Estimates, from a fitted model

Columns: ML-estimated band gap E_g [eV]; ML-estimated Debye temperature Θ_D [kelvin]; ML-estimated highest optical mode frequency [cm^-1]; ML-estimated static dielectric constant
Cr0.68Mn0.32S: 1.37 330 347 14
Cd0.1Cl0.9: 3.30 150 483 4.1
Mg2O7Ru2: 0.23 590 734 21
Sr0.66Cu0.34O: 1.48 440 562 13
NaO6P2Sb: 3.97 320 1100 7.7
Bi0.9964N0.97Nb0.0636O0.05Sr3 [Pm-3m]: 0.85 260 284 26
DyGaTeCl4: 2.99 170 361 8
AlHgSbSe: 0.84 200 344 16
Ge0.72Te0.2Pb0.8Se0.28: 0.37 150 184 44
Cs0.97Rb0.03GdCdTe3: 2.10 130 172 12
Bi2CrO6Sb: 1.81 290 719 34
Na2LiPO4: 6.75 510 1132 6.8
Sr0.85Ba0.15HI: 4.17 190 778 10
V0.56Mo0.44O2: 0.58 590 751 28
Rb2S6Ta2 [No. 71]: 1.15 200 422 33
MoSe0.65S1.35: 1.80 290 453 13
Dy2In6Ga2Te15: 0.85 170 214 16
PrBr0.17Cl0.83O: 4.79 300 499 13
Na2PdI4.2Br1.8 [No. 225]: 1.21 110 226 9
Sr3Ho2Cl2O5 [I4/mmm]: 5.34 330 594 15
H2MoC3TeO3: 2.06 220 3064 6.3
LiCdPS4: 3.31 260 547 9
Cl0.4O0.6: 3.66 190 1032 4.8
Mg0.53Cd0.47Se: 2.83 210 288 8.0